Task: estimate the ML-r²SCAN with HSE06 band edges result for a silicon interstitial in CuMg2InS4 [I-42m, tetragonal] (in the growth that favours it most) (remark: further charges may be stable).
Answer: defect formation energy E^f for a mid-gap Fermi level 3.91 eV

Q: What does ML-r²SCAN+rVV10 give for amorphous In81Te9Al5Ga5 oxide (remark: a learned potential made the glass)?
A: The dens. is 6.54 g/cc.

Q: What does ML-DFT (r2SCAN) give for a neutral Sc vacancy in Na2Sc3Te6 [C2/m] (Sc-rich)?
A: The formation enthalpy is 5.63 eV.

Q: What does ML-r²SCAN with HSE06 band edges give for LaSi2 on AlGaN2(0001) (remark: this method failed a lab check)?
A: The n-SBH is 0.81 eV.

Q: What does ML-DD-r²SCANH with spin-orbit coupling give for P2O3 [Pccn]?
A: The estimated Eg is 5.59 eV.

Task: estimate the ML-DFT (r2SCAN) result for Na7Ni3Al10O24 [Amm2, orthorhombic].
Answer: static dielectric constant ε0 8.9

Task: estimate the ML-r²SCAN+rVV10 result for Sc3Ti3Sb8Se9O3 [C2/c, monoclinic].
Answer: estimated Eg 0.00 eV

Task: estimate the ML-r²SCAN+U result for Tm2Mn2O7 [P42_12, tetragonal].
Answer: bulk modulus B0 205 GPa

Q: What does ML-DFT (r2SCAN) give for non-crystalline Ge19.5Ga15.2In1.4O63.9 (remark: a learned potential made the glass)?
A: The static relative permittivity εr is 9.0.

Q: What does ML-DFT (r2SCAN) give for ZrMnGe [I4/mmm, tetragonal]?
A: The electrical resistivity at 300 K is 56 μΩ·cm.

Q: What does ML-r²SCAN with HSE06 band edges give for fluorine substituting for sulfur in Ag3Cu3P2S8 [P1, triclinic] (in the growth that favours it most) (remark: further charges may be stable)?
A: The defect formation energy E^f for a mid-gap Fermi level is 1.34 eV.

Task: estimate the ML-r²SCAN+rVV10, from the Fermi surface result for CsNd3Te4 [P6_3/mmc, hexagonal].
Answer: ⟨ħω_p⟩ 2.79 eV

Task: estimate the ML-DFT (r2SCAN) result for La2Pt4Mg3Si [P-4m2, tetragonal].
Answer: shear modulus G 22.7 GPa

Q: What does ML-r²SCAN with HSE06 band edges give for nickel substituting for scandium in ScInO3 [P6_3cm, hexagonal] (in the growth that favours it most) (remark: further charges may be stable)?
A: The defect formation energy E^f for a mid-gap Fermi level is 1.12 eV.

Task: estimate the ML-DFT (r2SCAN) result for a (10-11)-oriented TiGe2N4 surface [R-3, rhombohedral] (from the bulk band edges).
Answer: VBM depth below vacuum 6.17 eV

Q: What does ML-DFT (r2SCAN) give for TiGe2 on InGaP2(110)?
A: The specific interfacial energy is 0.84 J m-2.